AlN (P6₃mc), Ni dopant on an Al site (Ni_Al) / ML-r²SCAN with HSE06 band edges (remark: further charges may be stable) / charge-state transition level (0/-) referenced to the VBM 2.5 eV
BiTaO₄ (P2/c), N dopant on an O site (N_O) / ML-DFT-HSE06 (remark: further charges may be stable) / charge-state transition level (0/-) referenced to the VBM 0.9 eV
ZnSnO₃ (R3̄), vacant O site (Va_O) / ML-DD-RSH-CAM (remark: further charges may be stable) / charge-state transition level (0/-) referenced to the VBM 4.8 eV
BaAl(BO₃)F₂ (P6̄2c), Ag dopant on an Al site (Ag_Al) / ML-r²SCAN with HSE06 band edges (remark: further charges may be stable) / charge-state transition level (0/-) referenced to the VBM 3.2 eV